Estimated by a model fitted to DFT

[ML-predicted HSE06] beta-Si3N4 [P63/m], nearest-neighbour pair of the H interstitial and Li on the Si sublattice: pair binding energy (Li_Si(0) + H_i(+1) → Li_Si–H_i(+1)) = 1.27 eV
[surrogate HSE] monoclinic hafnium(IV) oxide [P21/c, #14], complex formed by a substitutional Sc impurity at the Hf site and the vanadium interstitial (remark: shallow levels aren't counted): double donor level (+2/+1) above Ev = 2.74 eV
[surrogate r2SCAN] InGaAs2, Re atom at an interstitial site carrying total charge +1, ordered zinc-blende: migration barrier = 0.77 eV
[ML-HSE06] monoclinic ZrO2 [P21/c], indium in place of one zirconium atom beside chlorine on the oxygen site (remark: shallow levels aren't counted): transition level for +2/0 relative to the VBM = 0.75 eV
[ML-estimated r2SCAN] CdTe [F-43m], Si_i in charge state +4, zinc-blende: migration enthalpy = 1.38 eV
[ML-HSE06] GaSb-I, arsenic atom occupying an antimony site next to antimony in place of one gallium atom (remark: shallow levels aren't counted): transition level above valence band (+1/0) = 0.38 eV
[ML-HSE06] zinc-blende SiGe [F-43m], Mn interstitial next to one Cr atom in an interstitial position, an ordered alloy: energy released by the reaction Cr_i(+1) + Mn_i(+1) → Cr_i–Mn_i(+2) = 0.41 eV
[ML-HSE06] α-Al2O3 [R-3c], As_Al-Ge_Al complex: equilibrium binding energy at the conduction band's bottom = -0.63 eV
[surrogate r2SCAN] BAs [F-43m], Au migration by the interstitial mechanism, zinc-blende, charge -1: hopping barrier for long-range diffusion = 1.27 eV
[ML-estimated HSE06] zinc-blende GaAs [F-43m], Ti substituting for Ga next to a H atom at an interstitial site: pair binding energy for a Fermi level at the conduction band's bottom = 0.45 eV
[ML-predicted HSE06] 4H-SiC, Ti replacing a C atom beside a P atom occupying a C site: binding energy (attraction positive) for P_C(+1) + Ti_C(+2) → P_C–Ti_C(+3) = -0.48 eV
[ML-estimated HSE06] beta-Ga2O3 [C2/m], Cl on O's site next to Te on O's site (remark: shallow levels aren't counted): +5/+3 level below the conduction band minimum = 3.56 eV
[ML-predicted HSE06] zinc-blende GaP, Lu_Ga substitution paired with zinc substituting for gallium: complex binding energy, Lu_Ga(0) + Zn_Ga(-1) → Lu_Ga–Zn_Ga(-1) = 0.03 eV
[estimated HSE06] silicon, Ge atom occupying a Si site next to a Pd_Si substitution (remark: shallow levels aren't counted): +1/0 charge-state transition energy above the VBM = 0.32 eV
[ML-HSE06 hybrid DFT] Al1 N1, pair made of a Mn interstitial and a vanadium interstitial: binding energy (positive if they attract) (Mn_i(+2) + vanadium_i(+2) → Mn_i–vanadium_i(+4)) = -1.07 eV
[ML-predicted r2SCAN] α-quartz SiO2, I on the O site paired with a O vacancy with charge +1: kinetic barrier to long-range diffusion = 4.75 eV
[ML-HSE06] tungstenite (WS2) [P63/mmc], Cu occupying one W site as a nearest neighbour of an extra F atom between lattice sites: binding energy associated with Cu_W(0) + F_i(-1) → Cu_W–F_i(-1) = 0.32 eV
[estimated HSE06] α-SnO [P4/nmm], Nb in place of one Sn atom paired with a Fe_i interstitial: binding energy (positive if they attract) (Nb_Sn(+1) + Fe_i(0) → Nb_Sn–Fe_i(+1)) = 0.08 eV
[estimated r2SCAN] zinc-blende ZnSe, W on interstitial sites [+1]: migration barrier = 0.96 eV
[ML-predicted HSE06] Hf0.5Zr0.5O2 in hafnia's polar orthorhombic form, with Hf and Zr in alternate (001) planes, O_Zr-Co_i pair (remark: shallow levels aren't counted): ε(0/-1) − E_V = 3.14 eV
[ML-estimated HSE06] anatase TiO2, single P atom replacing O as a nearest neighbour of Ga substituting for Ti: complex binding energy for total charge +2 = 1.19 eV
[ML-predicted r2SCAN] SnO2 [P42/mnm], Ta migration by the interstitial mechanism, rutile, charge +4: hopping barrier for long-range diffusion = 1.26 eV
[ML-estimated HSE06] wurtzite GaN, C interstitial immediately neighbouring Al substituting for Ga: stabilization energy of the pair in Al_Ga(0) + C_i(+1) → Al_Ga–C_i(+1) = 0.12 eV
[surrogate HSE06] bixbyite In2O3 [Ia-3], Be_In-V_In complex (remark: shallow levels aren't counted): energy of the -1/-3 transition above the valence band top = 2.51 eV
[estimated HSE06] zinc-blende InP [F-43m], vacancy of P next to interstitial F: binding energy when E_F lies at the conduction band's bottom = 0.83 eV
[ML-predicted HSE06] Ge-I, first-neighbour pair formed by F at an interstitial site and the N_Ge substitutional defect: binding energy (positive if they attract) (N_Ge(-1) + F_i(-1) → N_Ge–F_i(-2)) = 0.31 eV
[ML-r2SCAN] rhombohedral LiTaO3, O-site S with an adjacent O vacancy carrying total charge +2: long-range migration barrier = 2.02 eV
[surrogate HSE06] bulk 2H-MoS2, Ca on the Mo sublattice and Cu at a site normally held by Mo on neighbouring sites (remark: shallow levels aren't counted): -1/-2 level relative to the VBM = 0.68 eV
[ML-predicted HSE06] InGaZnO4 [P2/m], Be_In-V_Ga pair, an ordered alloy: binding energy with the Fermi level at mid-gap = 0.38 eV
[surrogate HSE06] bulk 2H-WSe2, nearest-neighbor pair of titanium replacing a tungsten atom and substitutional phosphorus on the selenium sublattice: energy lowering upon pairing, P_Se(0) + Ti_W(0) → P_Se–Ti_W(0) = 0.2 eV
[estimated HSE06] bixbyite Sc2O3, first-neighbour pair formed by one C atom in place of a host O atom and substitutional La on the Sc site: pair binding energy (C_O(+2) + La_Sc(0) → C_O–La_Sc(+2)) = 0.56 eV
[ML-estimated r2SCAN] TaC, vacancy-mediated Au_Ta (V_Ta partner), rock-salt: long-range migration barrier = 4.27 eV